A fitted model's guesses for known or invented materials (not calculations)

We ran ML-r2SCAN on NiRb2F6 (space group R-3m) (temperature: 300) and found that its r2SCAN-BTE orientationally averaged lattice thermal conductivity at 300 K in the isotopically pure limit is 1.1 W/mK.